SiTeS (P21/c) by ML-hybrid DFT (HSE06) => clamped-ion dielectric permittivity ε(∞) 5.46
GaPt2Se5F (P-3m1) by ML-r²SCAN+rVV10 => ΔE_f -0.76 eV/atom